Values estimated by a neural network for real and hypothetical materials

1. TiCo7 [P31m], neutral Ti vacancy, Ti-rich: ML-r²SCAN defect formation enthalpy ΔH_f 2.42 eV
2. AsCr4Mg5NaO24Si5 [I-4c2], neutral V_O, oxygen chemical potential at its upper limit: ML-r2SCAN+U defect formation enthalpy ΔH_f 3.08 eV
3. Hf5Zr3 [Pmm2], neutral Hf vacancy, Hf-rich: ML-r²SCAN defect formation enthalpy ΔH_f 2.45 eV
4. NaZr4Se8 [R-3m], neutral Se vacancy, Se-rich: ML-r²SCAN defect formation enthalpy ΔH_f 3.56 eV
5. Li3O4Sb [Pmn2_1], neutral V_O, oxygen chemical potential at its upper limit: ML-r²SCAN defect formation enthalpy ΔH_f 2.98 eV
6. BLiO5W [P2_1/c], neutral V_O, oxygen chemical potential at its upper limit: ML-r²SCAN defect formation enthalpy ΔH_f 4.95 eV
7. Na3MnGa2Rh2S9 [R3m], neutral S vacancy, S-rich: ML-r²SCAN defect formation enthalpy ΔH_f 1.22 eV
8. Pb8Se7 [P-3m1], neutral V_Se, selenium chemical potential at its upper limit: ML-r2SCAN+rVV10 defect formation enthalpy ΔH_f 2.39 eV
9. LaO12Sc2Ta3 [Pnc2], neutral V_O, oxygen chemical potential at its upper limit: ML-r²SCAN defect formation enthalpy ΔH_f 6.31 eV
10. MnO4Tl [C2/m], neutral V_Mn, manganese chemical potential at its upper limit: ML-r²SCAN defect formation enthalpy ΔH_f 8.43 eV
11. PtY [P6_3/mmc], neutral V_Pt, platinum chemical potential at its upper limit: ML-PBEsol defect formation enthalpy ΔH_f 2.64 eV
12. MgNi3O6 [R3], neutral O vacancy, O-rich: ML-r²SCAN defect formation enthalpy ΔH_f 1.99 eV
13. Mo2NOs2 [P6_3/mmc], neutral V_N, nitrogen chemical potential at its upper limit: ML-r²SCAN defect formation enthalpy ΔH_f 2.22 eV
14. BiSe6Ti2 [C2/m], neutral V_Se, selenium chemical potential at its upper limit: ML-r2SCAN+rVV10 defect formation enthalpy ΔH_f 0.49 eV
15. B4W [Immm], neutral V_W, tungsten chemical potential at its upper limit: ML-r²SCAN defect formation enthalpy ΔH_f 3.53 eV
16. B2Cl6La2Ni6O9 [Cm], neutral V_Cl, chlorine chemical potential at its upper limit: ML-r²SCAN defect formation enthalpy ΔH_f 3.77 eV
17. Ca4Fe3GdO10 [Cm], neutral V_Ca, calcium chemical potential at its upper limit: ML-r²SCAN defect formation enthalpy ΔH_f 7.26 eV
18. Cu4Hf5Si4 [I4/m], neutral V_Si, silicon chemical potential at its upper limit: ML-r²SCAN defect formation enthalpy ΔH_f 3.45 eV
19. CdS [P6_3/mmc], neutral V_Cd, cadmium chemical potential at its upper limit: ML-r2SCAN+rVV10 defect formation enthalpy ΔH_f 3.20 eV
20. Ba2O6ScV [Fm-3m], neutral Vac_O, oxygen chemical potential at its upper limit: ML-r2SCAN+rVV10 defect formation enthalpy ΔH_f 3.63 eV
21. As2CS5SnSr8 [R3m], neutral V_C, carbon chemical potential at its upper limit: ML-r²SCAN defect formation enthalpy ΔH_f 0.59 eV
22. Pa3Cd8B15O38 [I41/amd], neutral O vacancy, O-rich: ML-r²SCAN defect formation enthalpy ΔH_f 4.72 eV
23. AgCu2SbS4 [I-42m], neutral Sb vacancy, Sb-rich: ML-r2SCAN+rVV10 defect formation enthalpy ΔH_f 2.60 eV
24. Mg25O5Se12Te8 [R3m], neutral V_Mg, magnesium chemical potential at its upper limit: ML-r²SCAN defect formation enthalpy ΔH_f 2.49 eV
25. Na9Sr3Tb8P3O30 [Pmn21], neutral Sr vacancy, Sr-rich: ML-r²SCAN defect formation enthalpy ΔH_f 8.48 eV
26. GaMg2SbSe2 [P3m1], neutral V_Se, selenium chemical potential at its upper limit: ML-r2SCAN+rVV10 defect formation enthalpy ΔH_f 4.19 eV
27. Cs7Nb8O24 [R3], neutral V_O, oxygen chemical potential at its upper limit: ML-r²SCAN defect formation enthalpy ΔH_f -0.34 eV
28. AgCrLiO4 [P4_122], neutral V_O, oxygen chemical potential at its upper limit: ML-r2SCAN+U defect formation enthalpy ΔH_f 2.48 eV
29. Ga2Sc3Si3 [Cmcm], neutral V_Si, silicon chemical potential at its upper limit: ML-r²SCAN defect formation enthalpy ΔH_f 0.99 eV
30. AlAsSeZn [Pca2_1], neutral V_Se, selenium chemical potential at its upper limit: ML-r²SCAN defect formation enthalpy ΔH_f 4.07 eV
31. As2Rh [Pa-3], neutral V_As, arsenic chemical potential at its upper limit: ML-r²SCAN defect formation enthalpy ΔH_f 2.33 eV
32. ordered Cd0.75Hg0.25Te [I-42m], neutral V_Te, tellurium chemical potential at its upper limit: ML-r2SCAN+rVV10 defect formation enthalpy ΔH_f 2.10 eV